ScFrF6 (R-3)
functional: ML-r²SCAN shifted to the HSE06 gap
refractive-index anisotropy at 589 nm: 0.32

NiIO4H (Pnma)
functional: ML-r²SCAN+rVV10 shifted to the HSE06 gap
refractive-index anisotropy at 589 nm: 0.128

C9H6Cu3O9 (P21/m)
functional: ML-r²SCAN+rVV10 shifted to the HSE06 gap
refractive-index anisotropy at 589 nm: 0.27

CdZn3Ra2P4 (P1)
functional: ML-r²SCAN+rVV10 shifted to the HSE06 gap
refractive-index anisotropy at 589 nm: 0.227

GaBiCaS4 (C2)
functional: ML-r²SCAN shifted to the HSE06 gap
refractive-index anisotropy at 589 nm: 0.180

NdBCSe (Cmce)
functional: ML-r²SCAN shifted to the HSE06 gap
refractive-index anisotropy at 589 nm: 0.55

PtZnNa2O4 (P2/c)
functional: ML-r²SCAN shifted to the HSE06 gap
refractive-index anisotropy at 589 nm: 0.221

LiYTeSe (Cmm2)
functional: ML-r²SCAN+rVV10 shifted to the HSE06 gap
refractive-index anisotropy at 589 nm: 0.134

Bi2AlNa3 (Ibam)
functional: ML-r²SCAN shifted to the HSE06 gap + spin-orbit coupling
refractive-index anisotropy at 589 nm: 0.43

FeH23C26N3O7 (P-1)
functional: ML-r²SCAN+rVV10 shifted to the HSE06 gap
refractive-index anisotropy at 589 nm: 0.55

NaErSe2O6 (Pnma)
functional: ML-r²SCAN shifted to the HSE06 gap
refractive-index anisotropy at 589 nm: 0.113

ThCs2I2Cl4 (I4/mmm)
functional: ML-r²SCAN+rVV10 shifted to the HSE06 gap
refractive-index anisotropy at 589 nm: 0.072

Cs15Rb5Au4F32 (P1)
functional: ML-r²SCAN shifted to the HSE06 gap
refractive-index anisotropy at 589 nm: 0.0138

AgIn3SiS7 (P63)
functional: ML-r²SCAN shifted to the HSE06 gap
refractive-index anisotropy at 589 nm: 0.039

Mg2GeS4 (I-42m)
functional: ML-r²SCAN shifted to the HSE06 gap
refractive-index anisotropy at 589 nm: 0.054

CaPa(CO3)2F (C2/c)
functional: ML-r²SCAN+U shifted to the HSE06 gap
refractive-index anisotropy at 589 nm: 0.187